Calculated results with some random noise added

Within approximate HSE, the silicon–lanthanum complex (Si_Hf–La_Zr) in ordered Hf0.5Zr0.5O2 (space group Pc, no. 7) (ordered alloy) is found to have a (0/-1) level's depth below the conduction band minimum of 4.57 eV.
Within approximate HSE, the magnesium–gallium complex (Mg_Si–Ga_Si) in alpha-quartz SiO2 is found to have a (0/-1) level's depth below the conduction band minimum of 5.43 eV.
The vacancy–tin complex (Vac_In–Sn_Ga) in InGaZnO4 (space group P2/m, no. 10) (ordered alloy) was studied in approximate HSE (remark: the host may rearrange around Sn_Ga–v_In(+1); Sn_Ga–v_In(-1) can rearrange into a lower defect; Sn_Ga–v_In can rearrange into a lower defect), where its (+1/-1) level's depth below the conduction band minimum equals 2.45 eV.
The vacancy–phosphorus complex (Vac_N–P_N) in GaN was studied in approximate HSE, where its (+1/0) level's depth below the conduction band minimum equals 0 eV.
Within approximate HSE, Lu on Hf's site next to S on O's site in monoclinic HfO2 (space group P21/c) (remark: the host may rearrange around Lu_Hf–S_O(+5); Lu_Hf–S_O(+5) may not be converged; a level of Lu_Hf–S_O may be missing) is found to have a (+5/+3) level's depth below the conduction band minimum of 4.16 eV.
Cl on O's site next to N on O's site in monoclinic ZrO2 (space group P21/c) was studied in approximate HSE (remark: Cl_O–N_O(+5) may not be converged), where its (+5/+3) level's depth below the conduction band minimum equals 3.6 eV.
Interstitial F in zinc-blende SiGe (space group F-43m) (an ordered alloy) was studied in approximate HSE (remark: F_i(+1) can rearrange into a lower defect; F_i can rearrange into a lower defect), where its (+1/-1) level's depth below the conduction band minimum equals 0.89 eV.
A vacancy of O next to a vacancy of O in HfSiO4 (space group I41/amd) was studied in approximate HSE, where its (+1/0) level's depth below the conduction band minimum equals 3.05 eV.
The zirconium–tin complex (Zr_Ga–Sn_Ga) in beta-Ga2O3 was studied in approximate HSE (remark: at or just beyond a band edge in HSE06), where its (+2/0) level's depth below the conduction band minimum equals -0.44 eV.
The vacancy–silicon complex (Vac_Sc–Si_Sc) in C-type Sc2O3 was studied in approximate HSE (remark: the host may rearrange around Si_Sc–v_Sc(+2); the host may rearrange around Si_Sc–v_Sc(+1)), where its (+2/+1) level's depth below the conduction band minimum equals 5.17 eV.
Within approximate HSE, B on Si's site next to O on N's site in beta-Si3N4 (space group P63/m) is found to have a (0/-2) level's depth below the conduction band minimum of 0.64 eV.
The zinc–lanthanum complex (Zn_Al–La_Al) in alpha-Al2O3 (space group R-3c, no. 167) was studied in approximate HSE (remark: the host may rearrange around La_Al–Zn_Al(+2)), where its (+2/+1) level's depth below the conduction band minimum equals 8.12 eV.